Values estimated by a neural network for known or invented materials (not simulated directly):

[ML-DFT (r2SCAN)] amorphous As78Ta22 oxynitride with 36% N (remark: a learned potential made the glass): formation energy = -1.52 eV/atom
[ML-DFT (r2SCAN)] amorphous Si57Y22Al21 oxynitride with 20% N (remark: a learned potential made the glass): formation energy = -2.74 eV/atom
[ML-r2SCAN+D3] melt-quenched amorphous TeSe (atomic ratio Te:Se = 57:43) (remark: a learned potential made the glass): formation energy = 0.10 eV/atom
[ML-DFT (r2SCAN)] amorphous Al51As49 oxynitride with 28% N (remark: a learned potential made the glass): formation energy = -2.04 eV/atom
[ML-r2SCAN+D3] amorphous Ge49Si7Sb3Te24Se17 (remark: a learned potential made the glass): formation energy = 0.01 eV/atom
[ML-DFT (r2SCAN)] melt-quenched amorphous Si–Mg–O–N (28.6 at.% Si, 11.1 at.% Mg, 44 at.% O and 16.3 at.% N) (remark: a learned potential made the glass): formation energy = -2.35 eV/atom
[ML-DFT (r2SCAN)] amorphous Se65Ti35 oxynitride with 21% N (remark: a learned potential made the glass): formation energy = -1.72 eV/atom
[ML-DFT (r2SCAN)] amorphous Si61La27Ta12 oxynitride with 33% N (remark: a learned potential made the glass): formation energy = -2.48 eV/atom
[ML-DFT (r2SCAN)] melt-quenched amorphous Si₁₆.₈Mg₁₃.₄Ti₄.₁Ta₃O₆₂.₇ (remark: a learned potential made the glass): formation energy = -2.95 eV/atom
[ML-DFT (r2SCAN)] melt-quenched amorphous Al₂₁.₅Sr₁₃.₂Si₆.₆O₅₈.₇ (remark: a learned potential made the glass): formation energy = -3.18 eV/atom
[ML-DFT (r2SCAN)] melt-quenched amorphous Ta–Si–Sc–Al–O–N (15.1 at.% Ta, 9.8 at.% Si, 8.4 at.% Sc, 1.8 at.% Al, 50 at.% O and 14.9 at.% N) (remark: a learned potential made the glass): formation energy = -2.62 eV/atom
[ML-DFT (r2SCAN)] amorphous Ti53As47 oxide (remark: a learned potential made the glass): formation energy = -2.41 eV/atom